Machine-learning estimates, not calculations

We ran surrogate HSE06 on Zn on Ge's site next to interstitial Ni in diamond-cubic Ge in Fd-3m and found that its stabilization energy of the pair in Zn_Ge(-2) + Ni_i(0) → Zn_Ge–Ni_i(-2) is 0.18 eV.
When As on Ga's site next to Sr on Ga's site in zinc-blende GaAs in F-43m is calculated with ML-estimated HSE06, the binding energy for As_Ga(+2) + Sr_Ga(-1) → As_Ga–Sr_Ga(+1) is 0.82 eV.